Estimated by a model fitted to DFT

{"compound": "ε-TaN-type TaN(10−11)–Pt(111) interface", "method": "ML-r2SCAN+rVV10", "remark": "this method has passed no lab check, and failed one on pairs that react", "work of separation W_sep [J/m2]": 4}
{"compound": "Fm-3m Al(100) on I-42m Ag2ZnSnS4(001)", "method": "ML-r2SCAN+rVV10", "remark": "this method failed a lab check: work of separation", "work of separation W_sep [J/m2]": 1.01}
{"compound": "Nb-terminated NbB2(0001)–Pt(001) interface", "method": "ML-r2SCAN+rVV10", "remark": "this method has passed no lab check, and failed one on pairs that react", "work of separation W_sep [J/m2]": 6.86}
{"compound": "tetragonal W5Si3(110) on top of cubic InP(110)", "method": "ML-r2SCAN+rVV10", "remark": "this method failed a lab check: work of separation", "work of separation W_sep [J/m2]": 2.64}
{"compound": "tetragonal MoO2(101) on top of trigonal CaMg2Bi2(10-11)", "method": "ML-r2SCAN+rVV10", "remark": "this method failed a lab check: work of separation", "work of separation W_sep [J/m2]": 1.24}
{"compound": "hexagonal Hf(0001) on top of tetragonal W5Si3(110)", "method": "ML-r2SCAN+rVV10", "work of separation W_sep [J/m2]": 4.42}
{"compound": "P63/mmc C(0001) on Fd-3m ZrW2(111)", "method": "ML-r2SCAN+rVV10", "work of separation W_sep [J/m2]": 1.52}
{"compound": "trigonal Ag2F(01-11) on top of stannite Ag2ZnSnS4(001)", "method": "ML-r2SCAN+rVV10", "remark": "this method failed a lab check: work of separation", "work of separation W_sep [J/m2]": 0.75}
{"compound": "orthorhombic Cd2GeAs4(100) on top of rhombohedral KNdS2(0001)", "method": "ML-r2SCAN+rVV10", "work of separation W_sep [J/m2]": 0.39}
{"compound": "monoclinic Ni3Sn4(001) on top of orthorhombic BaPdS2(110)", "method": "ML-r2SCAN+rVV10", "remark": "this method failed a lab check: work of separation", "work of separation W_sep [J/m2]": 0.87}
{"compound": "tetragonal ZrS(001) on top of orthorhombic Rb2PtS2(001)", "method": "ML-r2SCAN+rVV10", "remark": "this method failed a lab check: work of separation", "work of separation W_sep [J/m2]": 0.3}
{"compound": "TiO2-terminated SrTiO3(001)–RuAl(110) interface", "method": "ML-r2SCAN+rVV10", "remark": "this method failed a lab check: a work of adhesion's change between two substrates", "work of separation W_sep [J/m2]": 1.69}
{"compound": "cubic Co2MnSi(111) on top of tetragonal BaTe3(100)", "method": "ML-r2SCAN+rVV10", "remark": "this method failed a lab check: work of separation", "work of separation W_sep [J/m2]": 2.31}
{"compound": "P63/m Nb3Se4(10-10) on R-3m KTbS2(0001)", "method": "ML-r2SCAN+rVV10", "remark": "this method failed a lab check: work of separation", "work of separation W_sep [J/m2]": 0.37}
{"compound": "R-3 MgTiO3(01-12) on Pnma Ca2SiO4(010)", "method": "ML-r2SCAN+rVV10", "work of separation W_sep [J/m2]": 1.35}
{"compound": "FeB-type ZrGe(110) on top of cubic Fe3O4(100)", "method": "ML-r2SCAN+rVV10", "work of separation W_sep [J/m2]": 1.92}